Rough figures, taken from calculations and perturbed at random.

This section concerns substitutional Sn on the Al, Ga or In site at the In₀.₅Al₀.₅P/In₀.₅Ga₀.₅P(001) heterointerface (2D concentration of 1.55×10¹⁴ atoms per cm²), whose segregation energy E_seg from the In₀.₅Al₀.₅P interior in approximate DFT-r2SCAN is about 0.0 eV.
According to approximate DFT-r2SCAN, the 3D migration energy barrier E_m for the Mo–vacancy pair moving on the Al sublattice in fcc Al equals 2.7 eV.
Question: For a Σ13(510) grain boundary in W with B in hole 1 and B in hole 3, what is the GB segregation energy E_seg per defect in approximate LDA (VASP, on a learned potential's structure, mesh ang: 48)? Answer: -3.06 eV.
The approximate DFT-HSE06 data give the binding energy E_b for Fermi level at the conduction band minimum (energy cost of separating the pair) for an As–Ti defect pair (As_Si–Ti_Si) in 4H-SiC (#186) as about 0.76 eV.
The table lists the approximate DFT-HSE06 binding energy E_b for neutral pair from neutral constituents (energy cost of separating the pair) for a K–vacancy defect pair (K_Sn–V_Sn) in alpha-SnO as -0.05 eV.
